Surrogate-model predictions

According to surrogate r2SCAN+rVV10, Fm-3m Pt(100) on I41/amd Zr9S2(001) has a W_sep of 6.17 J m⁻².

At the surrogate r2SCAN+rVV10 level, CoGe(100)/V3Sn(100) shows a W_sep of 3.99 J m⁻².

At the surrogate r2SCAN+rVV10 level, Ca(001) on TaC(110) (rock salt structure) (remark: this method has passed no lab check, and failed one on pairs that react) shows a W_sep of 3.08 J m⁻².

At the surrogate r2SCAN+rVV10 level, MoN(10-10)/AlGaAs2(001) [zincblende (100)] (remark: this method failed a lab check: work of separation) shows a W_sep of 1.35 J m⁻².

At the surrogate r2SCAN+rVV10 level, P-3m1 SiTe2(01-11) on Pbca ZnAs(100) (remark: this method failed a lab check: work of separation) shows a W_sep of 0.4 J m⁻².

At the surrogate r2SCAN+rVV10 level, MoGe2(001)/Li3Sb(110) (remark: this method failed a lab check: work of separation) shows a W_sep of 1.87 J m⁻².

At the surrogate r2SCAN+rVV10 level, Pm-3m LaMg(110) on P63/mmc YSF(10-10) (remark: this method failed a lab check: work of separation) shows a W_sep of 1.12 J m⁻².

According to surrogate r2SCAN+rVV10, SrSe(100)/CaMg2N2(0001) has a W_sep of 0.57 J m⁻².

At the surrogate r2SCAN+rVV10 level, RbN3(112)/cubic GeTe(100) shows a W_sep of 0.26 J m⁻².

According to surrogate r2SCAN+rVV10, BaPd(010)/In(110) has a W_sep of 1.27 J m⁻².

According to surrogate r2SCAN+rVV10, Fd-3m YRh2(100) on Pnma NdRhO3(100) (remark: this method failed a lab check: work of separation) has a W_sep of 3.63 J m⁻².

At the surrogate r2SCAN+rVV10 level, Nb5B6(010)/ScAlN2(010) [wurtzite (10-10)] (remark: this method failed a lab check: work of separation) shows a W_sep of 2.59 J m⁻².

At the surrogate r2SCAN+rVV10 level, MnPt(101)/Nb3Si2(111) shows a W_sep of 3.61 J m⁻².

According to surrogate r2SCAN+rVV10, Na(100)/LiBr(110) (remark: this method failed a lab check: work of separation) has a W_sep of 0.24 J m⁻².

According to surrogate r2SCAN+rVV10, TaGe2(0001)/V2AlC(0001) has a W_sep of 5.38 J m⁻².

According to surrogate r2SCAN+rVV10, Pnma NiSi(001) on Fm-3m ScS(100) has a W_sep of 1.57 J m⁻².